Task: estimate the ML-r²SCAN+rVV10 result for the Cu(111)/NaF(001) interface (remark: this method failed a lab check).
Answer: work of separation 0.4 J/m²

Q: What does ML-r²SCAN+rVV10 give for the Ga(010)/OsB2(110) interface (remark: this method failed a lab check)?
A: The work of separation is 2.6 J/m².

Task: estimate the ML-r²SCAN+rVV10 result for the Ta(110)/PbF2(110) interface (remark: this method failed a lab check).
Answer: work of separation 1.8 J/m²

Task: estimate the ML-r²SCAN+rVV10 result for Li(110) on TiO2(001) (anatase structure) (remark: this method failed a lab check).
Answer: work of separation 2.1 J/m²